Machine-learning estimates, not calculations

{"compound": "cubic Fe4N(110) grown on rhombohedral CsGeI3(11-20)", "method": "estimated r2SCAN+rVV10", "remark": "this method failed a lab check: work of separation", "work of separation (WoS) [J/m2]": 1.02}
{"compound": "orthorhombic TlF(100) grown on cubic LuN(100)", "method": "estimated r2SCAN+rVV10", "work of separation (WoS) [J/m2]": 0.61}